Machine-learning estimates for possibly hypothetical materials (not first-principles results):

With ML-r²SCAN with HSE06 band edges, we obtain for MgEr on Si(111), with segregated C (remark: this method failed a lab check; 4f levels left out) an electron Schottky barrier of 0.32 eV.
With ML-r²SCAN with HSE06 band edges, we obtain for the Cd₂SeTe(001)–WN interface (remark: this method failed a lab check) an electron Schottky barrier of 0.00 eV.
Calculations on AuPb2 on BeTe(001) with ML-r²SCAN with HSE06 band edges (remark: this method failed a lab check) yield an electron Schottky barrier of 1.94 eV.
With ML-r²SCAN with HSE06 band edges, we obtain for RhO2 on InGaP2(001) (remark: this method failed a lab check) an electron Schottky barrier of 1.07 eV.
With ML-r²SCAN with HSE06 band edges, we obtain for Zr2Ag on AlGaN2(0001) (remark: this method failed a lab check) an electron Schottky barrier of 1.49 eV.
With ML-r²SCAN with HSE06 band edges, we obtain for TaB on GaP(110) (remark: this method failed a lab check) an electron Schottky barrier of 1.10 eV.
Calculations on HfMo2 on GaAs(001) with ML-r²SCAN with HSE06 band edges (remark: this method failed a lab check) yield an electron Schottky barrier of 0.51 eV.
Calculations on AuIn2 on H-terminated diamond(001) with ML-r²SCAN with HSE06 band edges (remark: this method failed a lab check) yield an electron Schottky barrier of 4.91 eV.
Calculations on the β-Ga₂O₃(010)–La₅Si₃ interface with ML-r²SCAN with HSE06 band edges (remark: this method failed a lab check) yield an electron Schottky barrier of 0.10 eV.
Calculations on YGa6 on InAs(110) with ML-r²SCAN with HSE06 band edges (remark: this method failed a lab check) yield an electron Schottky barrier of -0.53 eV.
Calculations on the 3C-SiC(110)–Ni₂Ge interface with ML-r²SCAN with HSE06 band edges (remark: this method failed a lab check) yield an electron Schottky barrier of 0.62 eV.
With ML-r²SCAN with HSE06 band edges, we obtain for CoSi on ZnO(10-10) (remark: this method failed a lab check) an electron Schottky barrier of -0.11 eV.
Calculations on the InAs(110)–HfOs interface with ML-r²SCAN with HSE06 band edges (remark: this method failed a lab check) yield an electron Schottky barrier of -0.55 eV.
With ML-r²SCAN with HSE06 band edges, we obtain for the Si(100)–TiAl interface, with segregated Er (remark: this method failed a lab check; 4f levels left out) an electron Schottky barrier of 0.24 eV.
With ML-r²SCAN with HSE06 band edges, we obtain for the 4H-SiC(000-1)–AuIn₂ interface (remark: this method failed a lab check) an electron Schottky barrier of 2.32 eV.
With ML-r²SCAN with HSE06 band edges, we obtain for the AlN(0001)–CuS₂ interface (remark: this method failed a lab check) an electron Schottky barrier of 2.57 eV.